Within ML-r2SCAN+rVV10, Sr4N2O (I4mm) is found to have an effective hole mass of 1.2 m0.
Within ML-HSE, a P(Se) center in ZnCd2Se3 (Imm2) (remark: further charges may be stable) is found to have a (+1/0) defect level above the top of the valence band of 0.1 eV.
amorphous Se67Ga33 oxide was studied in ML-r2SCAN+rVV10 (remark: a learned potential made the glass), where its Young's modulus E equals 44 GPa.
Pd2RhDy6 (P-3m1) was studied in ML-r²SCAN, where its intraband plasma frequency equals 2.8 eV.
Within ML-HSE06 with spin–orbit coupling, Al0.6875Ga0.3125P/Al0.4375Ga0.5625As on Ge(110) (remark: this method failed a lab check) is found to have a ΔE_c (Al0.4375Ga0.5625As relative to Al0.6875Ga0.3125P) of 0.4 eV.
Within ML-r²SCAN, SiGe(110) contacted by Re3B is found to have an interfacial energy per unit area (γ_int) of 1.5 J/m².
InRb3Sb2 (Ibam) was studied in ML-r2SCAN+rVV10, where its orientation-averaged linear expansion coefficient α(300 K) equals 23 ppm/°C.
Fm-3m LaN(100) on Fm-3m SnTe(100), fit 2 was studied in ML-r2SCAN+rVV10 (remark: this method failed a lab check), where its work of separation equals 0.8 J/m².
Ga2MoNb2 (P4/mbm) was studied in ML-r²SCAN, where its ρ(300 K) equals 36 micro-ohm cm.
Within ML-r²SCAN, AsCa3 (P63/mmc) is found to have an intraband plasma frequency of 2.3 eV.
amorphous Nb64Y36 oxide was studied in ML-r²SCAN (remark: a learned potential made the glass), where its low-frequency dielectric constant equals 22.
Within ML-HSE, Rb3Bi(AsO4)2 (P-3m1) is found to have an estimated VBM–CBM gap of 4.3 eV.
N4H12CaO10 (P-1) was studied in ML-r2SCAN+rVV10, where its CBM effective mass equals 11 m0.
Tl(0001) on YAlO3(100) (orthorhombic perovskite structure) was studied in ML-r2SCAN+rVV10 with HSE06 band edges, where its Φ_Bn equals 3.0 eV.
Y2CoSi2Te6Se2 (P-3m1) was studied in ML-r2SCAN+rVV10, where its estimated VBM–CBM gap equals 0.3 eV.
Within ML-HSE, a Ga(i) center in InGa7P8 (Cm) (remark: further charges may be stable) is found to have a (+1/0) defect level above the top of the valence band of 2.1 eV.
the KTaxNb1−xO3 (x = 0.75)/PbSnO3 interface, strained to Ba0.5Pb0.5TiO3 (001) was studied in an ML model of a dielectric-dependent hybrid with spin–orbit coupling (remark: this method failed a lab check), where its ΔE_c (PbSnO3 relative to KTa0.75Nb0.25O3) equals 0.3 eV.
Within ML-r2SCAN+rVV10 with HSE06 band edges, cubic GaN(110) deposited on SnSe(010) (Cmcm), fit 2 is found to have a ΔE_v (GaN relative to SnSe) of -1.8 eV.
A neutral Hf vacancy in HfIn2 (I4/mmm) (Hf-rich) was studied in ML-r²SCAN, where its E_f equals 1.1 eV.
Within ML-HSE06 with spin–orbit coupling, the AlxGa1−xAs (x = 0.375)/Al0.6875Ga0.3125As0.875P0.125 interface, strained to GaAs (001) (remark: this method failed a lab check) is found to have a ΔE_v (Al0.375Ga0.625As relative to Al0.6875Ga0.3125As0.875P0.125) of 0.2 eV.
Ti2MgC (P63/mmc) was studied in ML-r²SCAN, where its estimated VBM–CBM gap equals 0.0 eV.
Within ML-r²SCAN, Sr3Mg5In9Ag4 (I4mm) is found to have an estimated VBM–CBM gap of 0.0 eV.
Sr2Si3P4SBr4 (Pmmm) was studied in ML-r2SCAN+rVV10, where its direction-averaged phonon thermal conductivity of the isotopically pure crystal at 300 K from the Boltzmann transport equation with r2SCAN equals 1.2 W m-1 K-1.
a-Zn–Al–Ca–Ti–O (17.8 at.% Zn, 13.8 at.% Al, 8.9 at.% Ca, 4 at.% Ti and 55.5 at.% O) was studied in ML-r2SCAN with HSE06's shift (remark: a learned potential made the glass; this method failed a lab check), where its estimated Tauc bandgap E_g equals 4.1 eV.
Ag6MgO4 (P42/nmc) was studied in ML-r2SCAN+rVV10, where its ΔH_f equals -0.6 eV per atom.
the Fe3Ir/amorphous SiO2 interface was studied in ML-r²SCAN (remark: a learned potential made the glass), where its unrelaxed work of separation equals 1.4 J/m².
The (20-1) surface of PdGeS3 (C2/m) was studied in ML-r²SCAN, where its VBM depth below vacuum equals 6.2 eV.
Within ML-r²SCAN, Ta3LaO6 (P6322) (temperature: 300) is found to have a direction-averaged phonon thermal conductivity of the isotopically pure crystal at 300 K from the Boltzmann transport equation with r2SCAN of 26 W m-1 K-1.
Within ML-HSE, Sn2CaTe3 (109) (I4/mmm) (from the bulk band edges) is found to have a VBM depth below vacuum of 4.0 eV.
Within ML-r2SCAN+rVV10, La3CNBr2 (R3m) is found to have an estimated VBM–CBM gap of 0.9 eV.
Within ML-r2SCAN+rVV10, the (21-31) surface of ZnSb2O6 (P-31m) is found to have a VBM depth below vacuum of 7.6 eV.
BAs(110) contacted by PdSi was studied in ML-r²SCAN, where its interfacial energy per unit area (γ_int) equals 1.2 J/m².